Surrogate-model predictions

Formula & System & Functional & Result \\
\hline
monoclinic HfO2 & first-neighbour pair formed by one F atom in place of a host O atom and K at an interstitial site & ML-predicted HSE06 & complex binding energy for total charge -2 0.69 eV \\
bixbyite In2O3 & one H atom in an interstitial position adjacent to C on the In sublattice & ML-estimated HSE06 & neutral-state association energy 1.32 eV \\